Surrogate-model predictions

Crystal  Theory  Remark  Result
Pm-3m LaMg(111) covered by Pm-3m YMg(111)  surrogate r2SCAN+rVV10  -  work of separation (WoS) 2.3 J/m2
Fm-3m MgS(100) covered by Pm-3m HoHg(100)  surrogate r2SCAN+rVV10  this method failed a lab check: work of separation  work of separation (WoS) 1.6 J/m2
Pnma PdGe(111) covered by P4/mmm TaRu(110)  surrogate r2SCAN+rVV10  -  work of separation (WoS) 3.5 J/m2
P6_3/mmc Zr(10-10) covered by Fd-3m YRh2(110)  surrogate r2SCAN+rVV10  -  work of separation (WoS) 4.3 J/m2
P6_3/mmc PdTe(0001) covered by P6_3/mmc AlTi4N3(0001)  surrogate r2SCAN+rVV10  -  work of separation (WoS) 3.6 J/m2
Fd-3m Ge(100) covered by P6_3/mmc Os(10-10)  surrogate r2SCAN+rVV10  this method failed a lab check: work of separation  work of separation (WoS) 3.4 J/m2
I-43m Li3NbO4(100) covered by I4/mmm Ba3In2O6(001)  surrogate r2SCAN+rVV10  -  work of separation (WoS) 1 J/m2
R3m MoS2(0001) covered by Fm-3m Ca(111)  surrogate r2SCAN+rVV10  this method failed a lab check: work of separation  work of separation (WoS) 1.4 J/m2
Pm-3m SrHg(100) covered by I4/mcm Hf2Si(001)  surrogate r2SCAN+rVV10  -  work of separation (WoS) 2.4 J/m2
Fd-3m YIr2(100) covered by Imm2 Cu2GeTe3(101)  surrogate r2SCAN+rVV10  -  work of separation (WoS) 2.8 J/m2
Pb(111) on Y2SiO5(001) (X2 oxyorthosilicate structure)  surrogate r2SCAN+rVV10  this method failed a lab check: a work of adhesion's change between two substrates  interfacial cleavage energy 0.6 J/m2
F-43m AlAs(100) covered by Pm-3m SrHg(100)  surrogate r2SCAN+rVV10  this method failed a lab check: work of separation  work of separation (WoS) 1.9 J/m2
P42/mnm IrO2(100) on I4/mmm Ba2HfS4(110)  surrogate r2SCAN+rVV10  this method failed a lab check: work of separation  work of separation (WoS) 1.6 J/m2
Fd-3m LaRh2(111) covered by Pm-3m YbIn(111)  surrogate r2SCAN+rVV10  -  work of separation (WoS) 2.6 J/m2
Pnma LaScO3(001) covered by R-3m Ba3As2O8(01-12)  surrogate r2SCAN+rVV10  -  work of separation (WoS) 1.4 J/m2
F-43m GaSb(110) on Immm RbO(011)  surrogate r2SCAN+rVV10  -  work of separation (WoS) 0.3 J/m2
Pn-3m Cu2O(110) on Pnma LaYO3(001)  surrogate r2SCAN+rVV10  -  work of separation (WoS) 1.8 J/m2
F-43m BN(100) covered by I4_1md NbAs(001)  surrogate r2SCAN+rVV10  this method failed a lab check: work of separation  work of separation (WoS) 4 J/m2
Pnma NiGe(001) on Pnma BaCu2Se2(100)  surrogate r2SCAN+rVV10  this method failed a lab check: work of separation  work of separation (WoS) 1.7 J/m2
Fm-3m CeO2(111) covered by R-3m Ca2AsI(0001)  surrogate r2SCAN+rVV10  -  work of separation (WoS) 0.2 J/m2
film of Ru(0001) on MoB2(10−14) (rhombohedral MoB2 structure)  surrogate r2SCAN+rVV10  this method has passed no lab check, and failed one on pairs that react  interfacial cleavage energy 4.3 J/m2
film of Na(110) on PtCoO2(01−12) (delafossite structure)  surrogate r2SCAN+rVV10  this method has passed no lab check, and failed one on pairs that react  interfacial cleavage energy 1.5 J/m2
P4/nmm BaHfN2(001) on Fm-3m MgO(100)  surrogate r2SCAN+rVV10  -  work of separation (WoS) 0.8 J/m2
Pbcn W2C(010) covered by I4/mcm W5Si3(101)  surrogate r2SCAN+rVV10  -  work of separation (WoS) 5.5 J/m2